ML-r2SCAN gives Ti2NbB6 (P-3m1, #164) a shear modulus of 248 GPa.
ML-r2SCAN with HSE06 band edges predicts that Ta2Co on c-BN(110) (remark: this method failed a lab check) has an electron barrier of 3.04 eV.
ML-r2SCAN+rVV10 gives the Ni(100)/monolayer PbI2 junction a unrelaxed work of separation of 1.82 J/m².
an ML model of a dielectric-dependent hybrid with spin–orbit coupling predicts that the β-AlInxGa1−xO3 (x = 0.5)/β-(AlxGa1−x)2O3 (x = 0.375) heterojunction, strained to β-Al0.75In0.25GaO3 (−201) (remark: this method failed a lab check) has an electron barrier from the first layer into the second of 0.25 eV.
ML-r2SCAN predicts that ThAuIn (F-43m) has a bulk modulus of 95 GPa.
ML-r2SCAN+rVV10 with HSE06 band edges predicts that I41/amd HfSiO4(110) on P2/c MgWO4(010) has a valence offset (film less substrate) of -0.68 eV.
ML-r2SCAN gives the ordered Na0.5Rb0.5ScO2 (10-13) surface (P-3m1, #164) an ionization energy of 3.80 eV.
ML-r2SCAN+rVV10 with HSE06 band edges gives W on Ta's site in Rb3TaSe4 (Pnma) (remark: further charges may be stable) a transition level above valence band (0/-1) of 2.65 eV.